Surrogate-model predictions for materials that may not exist (not simulated directly).

crystal & space group & case & method & remark & result \\
\hline
triclinic HgMg2TeO6 & No. 1 & - & ML-hybrid DFT (HSE06) & - & birefringence 0.072 \\
a-Zr0.78Si0.22O0.938N0.708 & - & - & ML-r2SCAN+rVV10 & a learned potential made the glass & mean coordination of the cations 5.65 \\
monoclinic Sr6AuN & No. 12 & neutral vacancy on the Sr sublattice, μ_Sr at the Sr-rich limit & ML-DFT (r2SCAN) & - & unrelaxed formation energy 1.73 eV \\
Sc2TiAlC & P4/mmm & - & ML-DFT (r2SCAN) & - & resistivity times mean free path 20.0 ×10⁻¹⁶ Ω m² \\
MnTl2Cr2Ag18S16 & P-3m1 & - & ML-DFT (r2SCAN) & - & hydrostatic bulk modulus 46 GPa \\
orthorhombic Li2ZrTeO6 & No. 34 & - & ML-DFT (r2SCAN) & - & largest harvesting figure 3.21 GPa \\
orthorhombic BeHfTe & No. 63 & - & ML-DFT (r2SCAN) & - & Debye temperature of the mean phonon frequency 451 K \\
tetragonal Eu4GeAs4 & No. 137 & - & ML-r2SCAN+rVV10 & - & transverse sound speed 2.11 km/s \\
orthorhombic V6W5Al & No. 71 & - & ML-DFT (r2SCAN) & - & width of hyperbolic range 0.000 eV \\
Cs5ReO6 & C2/m & - & ML-DFT (r2SCAN) & - & bulk over shear modulus 2.69 \\
orthorhombic RbNbB2O6 & No. 31 & - & ML-DFT (r2SCAN) & - & largest clamped film e31f 0.55 C/m² \\
monoclinic SbSc3Se6 & No. 11 & - & ML-r2SCAN+rVV10 shifted to the HSE06 gap & - & refractive index at 589 nm (along c) 3.84 \\
rhombohedral H14C9N7O7 & No. 148 & - & ML-r2SCAN+rVV10 & - & cohesive energy 4.65 eV/atom \\
a-(In2O3)0.368(Al2O3)0.232(SnO2)0.4 & - & - & ML-r2SCAN+rVV10 & a learned potential made the glass & mean coordination of the cations 5.40 \\
orthorhombic La4CoInTe & No. 71 & - & ML-DFT (r2SCAN) & - & size of the spin polarisation at Fermi level 2.8 % \\
VWMo2 & P4/mmm & - & ML-DFT (r2SCAN) & - & highest plasma frequency 7.36 eV \\
Lu2V5Cr8O23 & P3m1 & - & ML-r2SCAN+U & - & bulk over shear modulus 2.31 \\
rhombohedral AgLa4O6F & No. 167 & - & ML-r2SCAN shifted to the HSE06 gap & - & efficiency of an ideal solar cell 0.5 μm thick by direct absorption 0.0 % \\
monoclinic SiRu3OS4 & No. 3 & - & ML-r2SCAN+rVV10 & - & size of the spin polarisation at Fermi level 2.8 % \\
Ti2Ge5O9 & I4 & - & ML-DFT (r2SCAN) & - & electron mass (in the ab plane) 3.8 m_e \\
tetragonal AgCd2InS4 & No. 121 & - & ML-DFT (r2SCAN) & - & mean phonon frequency 172 cm-1 \\
triclinic Eu7Er8YTe16 & No. 2 & - & ML-r2SCAN+rVV10 & - & Debye temperature 209 K \\
Sr2Al2O5 & P-1 & - & ML-hybrid DFT (HSE06) & - & birefringence 0.023 \\
monoclinic KTa(PO4)2 & No. 12 & - & ML-r2SCAN shifted to the HSE06 gap & - & birefringence at long wavelengths 0.030 \\